Estimates from a network trained on simulations for real and hypothetical materials.

[ML-r²SCAN] MgPdZr (112) surface (Pnma): E_vac − EF = 3.91 eV
[ML-r2SCAN with HSE06 band edges] ZrPd3–c-BN(001) interface (remark: this method failed a lab check): electron barrier height = 3.41 eV
[ML-r2SCAN+rVV10] C12H8ClFN4O7 (P-1): average electron effective mass = 8.5 m₀
[ML-r²SCAN] SrMg2AlN3 (Pnnm): formation energy per atom = -1.06 eV per atom
[ML-r2SCAN+rVV10] amorphous Al0.53Hf0.27Si0.2O1.73 (remark: a learned potential made the glass): material density = 4.96 g/cc
[ML-r²SCAN] GdIr2Si2 (P4/nmm): formation energy per atom = -1.11 eV per atom
[ML-HSE06] LaLiO12P4 (C2/c), point defect Vac_{Li} (remark: further charges may be stable): (+/0) defect level above the top of the valence band = 0.24 eV
[ML-r²SCAN] Ac3LuO10Ti2 (Pm): elastic shear modulus = 67 GPa